Within ML-r2SCAN+rVV10, a-Hf34.8Al3.4O35.8N25.9 (remark: a learned potential made the glass) is found to have a formation energy of -2.81 eV/atom.

amorphous Fe80Ta15Ti5 oxide was studied in ML-r2SCAN+rVV10 (remark: a learned potential made the glass), where its formation energy equals -2.33 eV/atom.

a-CoSi3 (mass density 1.956 g cm⁻³) was studied in ML-r2SCAN+rVV10 (remark: a learned potential made the glass), where its formation energy equals 0.15 eV/atom.

a-IGO (In:Ga = 69:31) was studied in ML-r2SCAN+rVV10 (remark: a learned potential made the glass), where its formation energy equals -1.85 eV/atom.

a-Si-B-Ta-Nb-O (cation ratio Si:B:Ta:Nb = 55:24:15:6) was studied in ML-r2SCAN+rVV10 (remark: a learned potential made the glass), where its formation energy equals -2.87 eV/atom.

amorphous Ca-doped In2O3 (19 cation % Ca) was studied in ML-r2SCAN+rVV10 (remark: a learned potential made the glass), where its formation energy equals -1.99 eV/atom.

Within ML-r2SCAN+rVV10, amorphous Hf53Nb27Pb20 oxide (remark: a learned potential made the glass) is found to have a formation energy of -3.13 eV/atom.

a-Hf-Ti-Al-O (cation ratio Hf:Ti:Al = 44:39:17) was studied in ML-r2SCAN+rVV10 (remark: a learned potential made the glass), where its formation energy equals -3.48 eV/atom.

Within ML-r2SCAN+rVV10, amorphous Si70Al30 oxynitride with 49% N (remark: a learned potential made the glass) is found to have a formation energy of -2.02 eV/atom.

amorphous Si84Al8La8 oxynitride with 62% N was studied in ML-r2SCAN+rVV10 (remark: a learned potential made the glass), where its formation energy equals -1.81 eV/atom.

Within ML-r²SCAN, gallium-iron-boron metallic glass (53 at.% Ga, 34 at.% Fe and 13 at.% B) (remark: a learned potential made the glass) is found to have a formation energy of 0.11 eV/atom.

amorphous Zr25Sb22Se53 was studied in ML-r2SCAN+rVV10 (remark: a learned potential made the glass), where its formation energy equals -0.80 eV/atom.

Within ML-r²SCAN, iron-zirconium-cobalt-boron metallic glass (41 at.% Fe, 22 at.% Zr, 19 at.% Co and 18 at.% B) (remark: a learned potential made the glass) is found to have a formation energy of -0.08 eV/atom.

Within ML-r2SCAN+rVV10, a-Hf24.8Al8.3Zr5.8Si2.5O18.8N39.9 (remark: a learned potential made the glass) is found to have a formation energy of -2.21 eV/atom.

Within ML-r2SCAN+rVV10, amorphous Ge26Se53S14Te7 (remark: a learned potential made the glass) is found to have a formation energy of -0.16 eV/atom.

Within ML-r²SCAN, amorphous tungsten-iron-silicon-boron (33 at.% W, 19 at.% Fe, 8 at.% Si and 40 at.% B) (remark: a learned potential made the glass) is found to have a formation energy of 0.01 eV/atom.